amorphous W87Al11Y2 oxide / ML-r2SCAN with HSE06's shift (remark: a learned potential made the glass; this method failed a lab check) / predicted optical band gap (Tauc): 4.06 eV
glassy Zn-Sn-Ga-W-O (cation ratio Zn:Sn:Ga:W = 42:30:18:10) / ML-r2SCAN with HSE06's shift (remark: a learned potential made the glass; this method failed a lab check) / predicted optical band gap (Tauc): 3.10 eV
glassy B-Si-O (cation ratio B:Si = 71:29) / ML-r2SCAN with HSE06's shift (remark: a learned potential made the glass; this method failed a lab check) / predicted optical band gap (Tauc): 8.08 eV
glassy Si₂₁.₃Al₁₇.₅O₄₅.₉N₁₅.₃ / ML-r2SCAN with HSE06's shift (remark: a learned potential made the glass; this method failed a lab check) / predicted optical band gap (Tauc): 5.57 eV